Calculated results with some random noise added

Crystal; Symmetry; System; Theory; Remark; Result
4H-SiC; -; Ga_Si-P_Si complex; approximate HSE06; -; pair binding energy at total charge 0 0.45 eV
monoclinic ZrO2; P21/c; Ca_Zr-N_O pair; approximate HSE06; "the host may rearrange around Ca_Zr(0); the host may rearrange around N_O(+3)"; charge-conserving binding energy for Ca_Zr(0) + N_O(+3) → Ca_Zr–N_O(+3) 2.48 eV
SiGe, ordered as zinc blende (the real alloy is random); -; interstitial F next to interstitial F; approximate HSE06; "F_i–F_i(0) can rearrange into a lower defect; F_i can rearrange into a lower defect"; binding energy (positive if they attract) (between neutral defects) 1.58 eV
wurtzite AlN; P63mc; C substituting for N paired with one Ti atom in place of a host Al atom at nearest-neighbour distance; approximate HSE06; C_N–Ti_Al(+4) may not be converged; binding energy of the pair in charge state +4 -1.17 eV
α-quartz SiO2; -; Mg at a Si site paired with Mg substituting for Si; approximate HSE06; "Mg_Si–Mg_Si(-4) may not be converged; Mg_Si–Mg_Si can rearrange into a lower defect"; complex binding energy for total charge -4 -2.84 eV
La2O3; P-3m1; P_i in the +5 charge state, hexagonal; approximate r2SCAN; The lowest form's or the saddle's largest moves, in the smaller cell and then in HSE06, add up to over 0.8 Å, so HSE06's value is less sure; migration barrier (within the (0 0 1) plane) 2.93 eV
diamond; -; one Si atom in place of a host C atom and P on the C sublattice on neighbouring sites; approximate HSE06; -; binding energy (Fermi level at mid-gap) -1.73 eV
Cu2O; Pn-3m; Zn-on-Cu substitution immediately neighbouring one Zn atom in place of a host Cu atom; approximate HSE06; -; E_B (neutral) 0.54 eV